Estimates, from a fitted model

For each compound: ML-estimated lattice constant a [ångströms]; ML-estimated bulk modulus [GPa]
RbAs4F13 (space group I-4), 9.7, 12.9
Ba2TcSe4 (space group I4/mmm), 7.5, 39.4
KScSe2 (space group R-3m), 3.98, 44.4
MgHfN2 (space group R-3m), 3.30, 189
SrFe4ZnO8 (space group P-31m), 6.5, 110
Cs2NiC2 (space group P-3m1), 5.72, 26.4
NdGa3Ni0.53Cu0.47 (space group I4mm), 4.28, 90
Na10BaSn12 (space group I-43m), 10.9, 23.3